Estimated by a model fitted to DFT

Crystal; Functional; Remark; Work of separation [J/m²]
P63mc Ru7B3(10-10) on P6/mmm MgB2(10-11); estimated r²SCAN+rVV10; -; 3.9
C2/c BiVO4(010) on P-3m1 CaCd2P2(0001); estimated r²SCAN+rVV10; -; 0.76
body-centered cubic Ta(100)/tetragonal InGaSb₂(001) [zincblende (100)]; estimated r²SCAN+rVV10; this method failed a lab check: work of separation; 2.76
tetragonal Zr₂Ni(110)/hcp Er(10-10); estimated r²SCAN+rVV10; -; 2.99
P-Ti₃AlC(100)/rhombohedral HgIn(01-12); estimated r²SCAN+rVV10; -; 2.11
Ba(110)/thortveitite-type Sc₂Si₂O₇(110) interface; estimated r²SCAN+rVV10; this method failed a lab check: a work of adhesion's change between two substrates; 0.74
orthorhombic TlAgTe(001)/trigonal BaMg₂Sb₂(10-11); estimated r²SCAN+rVV10; -; 0.67
cubic Laves phase YRh₂(100)/orthorhombic HfSi(210); estimated r²SCAN+rVV10; -; 3.3
cubic SrTiO₃(100)/orthorhombic FeP₂(101); estimated r²SCAN+rVV10; -; 1.9
cubic LaAlO₃(100)/cubic Ar(100); estimated r²SCAN+rVV10; -; 0.18
Ir(111)/N-terminated antiperovskite-type Ti₃AlN(111) interface; estimated r²SCAN+rVV10; this method has passed no lab check, and failed one on pairs that react; 4.33
rosiaite-type PbSb₂O₆(11-20)/cubic ZnS(110); estimated r²SCAN+rVV10; -; 1.13